Predictions of a model fitted to DFT for known or invented materials (not first-principles results).

β-(Al0.75Ga0.25)2O3/β-Al1.25In0.5Ga0.25O3 heterojunction, coherently strained to (−201)-oriented β-Al1.5Ga0.5O3
functional: an ML model of a dielectric-dependent hybrid + SOC
remark: this method failed a lab check
hole barrier from the first layer into the second: -0.6 eV